Wherever a method is named below, the value is a machine-learned estimate of what it would give, not a calculation or measurement. Some random noise has been added.

Entry for the Re$_2$P/Si (100) interface with Pt at an interstitial site (remark: an idealized interface): ML-estimated r2SCAN dopant segregation energy = -1.6 eV.
The short answer is that the ML-estimated r2SCAN segregation energy (best interface site versus semiconductor bulk, negative values favour pile-up) for the amorphous SiO$_2$/Ge (100) heterointerface hosting a single vanadium interstitial (remark: an idealized interface; a learned potential made the glass) is -2.47 eV.
The ML-estimated HSE06 data give the total vacancy-dopant binding energy for the dopant-decorated vacancy C2BiV in Ge (remark: all defects neutral) as 1.9 eV.
Q: What is the ML-estimated r2SCAN segregation energy (minimum dopant energy over interface sites minus its energy within the semiconductor) for an interstitial S atom at the interface of SiGe (100) with an overlayer of Yb$_3$Ge$_5$ (remark: an idealized interface)? A: -5.4 eV.
[ML-estimated r2SCAN] The interface segregation energy (lowest-energy interface site minus semiconductor bulk site) for the B_i defect sitting between the Sr (fcc) film and the Si (111) surface (remark: an idealized interface) is -3.5 eV.
For the N_Si substitutional defect at the Si (110) face beneath a layer of Pt$_2$Si (remark: an idealized interface), we find the ML-estimated r2SCAN solute segregation energy (energy with the dopant at its preferred interface site less that with it in the semiconductor) to be -1.54 eV.
